Estimates for ideal, clean interfaces

ML-r2SCAN+rVV10 predicts that P63/mmc MgMoN2(10-10) on P-3m1 MgBe2N2(0001) has a work of separation W_sep of 0.96 J m-2.